Estimates from a network trained on simulations for known or invented materials.

Sc₂Mo₃Ga₃ (Pmmm, orthorhombic)
functional: ML-DFT (r2SCAN)
bare conduction-electron plasma energy E_p: 3.3 eV

YAl₁₀Fe₁₆Cu₅ (Cmmm, orthorhombic)
functional: ML-DFT (r2SCAN)
bare conduction-electron plasma energy E_p: 3.3 eV

Y2In13Te6P2S5 (I4/mmm)
functional: ML-DFT (r2SCAN)
bare conduction-electron plasma energy E_p: 3.1 eV

SiGa (P4/mmm, tetragonal)
functional: ML-DFT (r2SCAN)
bare conduction-electron plasma energy E_p: 8.4 eV

Fe13Sn5 (P-3m1)
functional: ML-DFT (r2SCAN)
bare conduction-electron plasma energy E_p: 5.1 eV

MgGa₁₀NiAg₂Au₁₆ (C2/m, monoclinic)
functional: ML-DFT (r2SCAN)
bare conduction-electron plasma energy E_p: 5.6 eV

La₂NiMoSi₂ (P4̄m2, tetragonal)
functional: ML-DFT (r2SCAN)
bare conduction-electron plasma energy E_p: 2.4 eV

Sr₂Pt₃Ga₄Al (P4̄m2, tetragonal)
functional: ML-DFT (r2SCAN)
bare conduction-electron plasma energy E_p: 4.9 eV

Mg₅Pd₆Ga₆ (Im3̄m, cubic)
functional: ML-DFT (r2SCAN)
bare conduction-electron plasma energy E_p: 5.0 eV

SrAu₄Ga₈ (I4/mmm, tetragonal)
functional: ML-DFT (r2SCAN)
bare conduction-electron plasma energy E_p: 5.3 eV

Sc₆TeRh₅ (Immm, orthorhombic)
functional: ML-DFT (r2SCAN)
bare conduction-electron plasma energy E_p: 3.5 eV

Sn₂Ru₃In (P4/mmm, tetragonal)
functional: ML-DFT (r2SCAN)
bare conduction-electron plasma energy E_p: 5.1 eV

Sc2ZrGe9 (P4/mmm)
functional: ML-DFT (r2SCAN)
bare conduction-electron plasma energy E_p: 7.4 eV

La₃GeSb (Cmcm, orthorhombic)
functional: ML-r2SCAN+rVV10
bare conduction-electron plasma energy E_p: 2.1 eV

SrAuSn₂ (P2₁/m, monoclinic)
functional: ML-DFT (r2SCAN)
bare conduction-electron plasma energy E_p: 4.1 eV

Sr₂PdAuAl₄ (Amm2, orthorhombic)
functional: ML-DFT (r2SCAN)
bare conduction-electron plasma energy E_p: 4.3 eV

ZrCuBr (P6̄m2, hexagonal)
functional: ML-DFT (r2SCAN)
bare conduction-electron plasma energy E_p: 2.1 eV

Ti2NbZn (I4/mmm)
functional: ML-DFT (r2SCAN)
bare conduction-electron plasma energy E_p: 3.6 eV

Hf₂Mo₂C₃ (C2/m, monoclinic)
functional: ML-DFT (r2SCAN)
bare conduction-electron plasma energy E_p: 4.1 eV

Ni9AuGe2 (P4/mmm)
functional: ML-DFT (r2SCAN)
bare conduction-electron plasma energy E_p: 3.4 eV

Y₂Hf₄Sc₉Ag₆ (Pm, monoclinic)
functional: ML-DFT (r2SCAN)
bare conduction-electron plasma energy E_p: 1.7 eV

La₂MgPd₃Ge₄ (P4̄m2, tetragonal)
functional: ML-DFT (r2SCAN)
bare conduction-electron plasma energy E_p: 4.4 eV

NaMg3Fe4Bi9 (I-43m)
functional: ML-r2SCAN+rVV10
bare conduction-electron plasma energy E_p: 2.5 eV

Mg₂Ni₄C (I4₁/amd, tetragonal)
functional: ML-DFT (r2SCAN)
bare conduction-electron plasma energy E_p: 3.1 eV